Surrogate-model predictions

Q: What does estimated r²SCAN+rVV10 give for TaSe<sub>3</sub>(10-1) on top of Pt<sub>2</sub>Ge<sub>3</sub>(100)?
A: The work of separation is 1.11 J/m².

Task: estimate the estimated r²SCAN+rVV10 result for TaGe<sub>2</sub>(10-10) on top of V<sub>3</sub>Sn(110).
Answer: work of separation 5.17 J/m²

Q: What does estimated r²SCAN+rVV10 give for TiO<sub>2</sub>(101) [I4<sub>1</sub>/amd] on top of MgGeN<sub>2</sub>(100)?
A: The work of separation is 1.89 J/m².

Q: What does estimated r²SCAN+rVV10 give for P4/mmm PdHg(101) on Cmcm HfSi2(010)?
A: The work of separation is 2.73 J/m².

Q: What does estimated r²SCAN+rVV10 give for CoPt(101) on top of CdGeAs<sub>2</sub>(101) (remark: this method failed a lab check: work of separation)?
A: The work of separation is 1.71 J/m².

Task: estimate the estimated r²SCAN+rVV10 result for NaO(10-10) on top of Rb<sub>2</sub>Te(110).
Answer: work of separation 0.88 J/m²

Task: estimate the estimated r²SCAN+rVV10 result for P63/mmc Ti(10-11) on P42/n Zr3Si(100).
Answer: work of separation 3.83 J/m²

Q: What does estimated r²SCAN+rVV10 give for Nb(100) on top of VRh<sub>3</sub>(111)?
A: The work of separation is 4.66 J/m².

Q: What does estimated r²SCAN+rVV10 give for CrB(111) on top of MoP(0001)?
A: The work of separation is 5.27 J/m².

Task: estimate the estimated r²SCAN+rVV10 result for TaS<sub>3</sub>(10-2) on top of CaO(100) (remark: this method failed a lab check: work of separation).
Answer: work of separation 0.33 J/m²

Task: estimate the estimated r²SCAN+rVV10 result for δ-NbN(100) on top of ZnCl<sub>2</sub>(010) (remark: this method failed a lab check: work of separation).
Answer: work of separation 0.9 J/m²

Q: What does estimated r²SCAN+rVV10 give for P63/mmc C(0001) on Fm-3m NiO(100) (remark: this method failed a lab check: work of separation)?
A: The work of separation is 0.59 J/m².